These calculated values have been blurred a little, so none is exact.

What does approximate r2SCAN+rVV10 give for the ideal work of separation (W_sep) of cubic PtSn2(111) on a cubic GaAs(111)B substrate (remark: this method failed a lab check: work of separation)? 1.2 J m-2.
In approximate r2SCAN+rVV10 with HSE06 band edges, the barrier height for holes going from the bottom layer to the top layer associated with monolayer HfSe3 stacked on monolayer CdI2 (remark: this method failed a lab check: barrier for holes) is about -0.85 eV.
Going by approximate r2SCAN with HSE06 band edges, the ΦBn for the TaSi2/Si(110) metal-semiconductor junction, with Ca segregated at the interface (remark: this method failed its lab check) should be 0.3 eV.
In this work, the metastable (+1/0) defect level below the bottom of the conduction band for a C substitutional on La (CLa) in A-type La2O3 (remark: C_La can rearrange into a lower defect) at the approximate HSE06 level is about 0.71 eV.
Evaluating the binding energy of the complex (neutral defects, > 0 is attractive) for a Nb–In defect pair (NbHf–InHf) in baddeleyite-type HfO2 with approximate HSE06 gives 3.6 eV.
The entry for the Be-on-Al or Be-on-In substitutional defect at the interface of In0.5Al0.5As on (001) InP (2D concentration of 1.43×10¹⁴ atoms per cm²) records the approximate HSE06 E_seg (relative to bulk InP) as -0.18 eV.
We report the approximate r2SCAN grain boundary segregation energy for the lowest-energy site for the Bi impurity in HCP Co at T = 600 K as about -0.95 eV.
Property: (+2/+1) defect level above the top of the valence band; system: an As substitutional on N (AsN) in AlN (remark: As_N can rearrange into a lower defect); approximate PBE0 value: about 1.1 eV.
Approximate HSE06+SOC puts the electron injection barrier shift for the arsenic dopant replacing germanium at film site 3, next to 5 Ti and 2 Ge atoms, in sample 1 of an amorphous Ti0.50Ge0.50 contact to germanium at about 0.13 eV.
Next is migration of the Ge_B–V_B pair in zinc-blende BAs (F-43m, #216, -2 charge state), where approximate r2SCAN puts the energy barrier for three-dimensional migration at 3.47 eV.
In approximate r2SCAN with HSE06 band edges, the ΦBp associated with Cu on 3C-SiC(110) (remark: this method failed its lab check) is about 1.9 eV.
The entry for GaAs on Ge(001) with Pb incorporated on Ge sites at the interface (2D concentration of 1.55×10¹⁴ atoms per cm²) records the approximate HSE06 ΔE vs. main interface site (Ge site, Ge interior) as 0.2 eV.
For the impurity energy in bulk germanium relative to bulk silicon of Se substituting for Ge or Si at the Ge/Si(110) heterointerface (2D concentration of 1.59×10¹⁴ atoms per cm²), approximate HSE06 yields about -0.17 eV.
The approximate r2SCAN result for the (+2/0) defect level above the top of the valence band of a H–Cl defect pair (H_i–Cl_O) in monoclinic ZrO2 (P2_1/c, #14) is 3.1 eV.
The approximate HSE06 number for the metastable (+2/+1) defect level below the bottom of the conduction band of F on O's site next to F on O's site in alpha-Al2O3 (R-3c) is about 0.73 eV.
